ML estimates for possibly hypothetical materials (not first-principles results):

glassy Sn18.7Zn6.5W5.8In3.1O65.9 | ML-r²SCAN+rVV10 (remark: a learned potential made the glass) | E_form: -1.83 eV atom⁻¹
amorphous Hf68La25Zr7 oxynitride with 13% N | ML-r²SCAN+rVV10 (remark: a learned potential made the glass) | E_form: -3.47 eV atom⁻¹
glassy BC:H (60 at.% B, 17 at.% C and 23 at.% H, ρ = 1.436 g/cm³) | ML-r²SCAN+rVV10 (remark: a learned potential made the glass) | E_form: 0.22 eV atom⁻¹
amorphous Ge47Al39Ga14 oxide | ML-r²SCAN+rVV10 (remark: a learned potential made the glass) | E_form: -2.27 eV atom⁻¹
glassy Si20.2Al9.9B2.8W2.5O59.3N5.2 | ML-r²SCAN+rVV10 (remark: a learned potential made the glass) | E_form: -2.75 eV atom⁻¹
glassy Si21.1Al10.7K6.5O61.6 | ML-r²SCAN+rVV10 (remark: a learned potential made the glass) | E_form: -2.99 eV atom⁻¹
glassy arsenic-antimony-tellurium-sulfur (30 at.% As, 24 at.% Sb, 16 at.% Te and 30 at.% S) | ML-r²SCAN+rVV10 (remark: a learned potential made the glass) | E_form: -0.03 eV atom⁻¹
glassy La11.1Al9.9Sn8.8In8.4O61.8 | ML-r²SCAN+rVV10 (remark: a learned potential made the glass) | E_form: -2.70 eV atom⁻¹
glassy Sn29.2In3.4Te1.4O66.1 | ML-r²SCAN+rVV10 (remark: a learned potential made the glass) | E_form: -1.73 eV atom⁻¹
glassy hafnium-carbon-nitrogen-hydrogen (33 at.% Hf, 33 at.% C, 12 at.% N and 22 at.% H, ρ = 2.119 g/cm³) | ML-r²SCAN+rVV10 (remark: a learned potential made the glass) | E_form: -0.81 eV atom⁻¹
glassy Si31.4Sc4.3O54.7N9.7 | ML-r²SCAN+rVV10 (remark: a learned potential made the glass) | E_form: -2.71 eV atom⁻¹
glassy Ta19.1La7.1Al6.1O67.6 | ML-r²SCAN+rVV10 (remark: a learned potential made the glass) | E_form: -3.25 eV atom⁻¹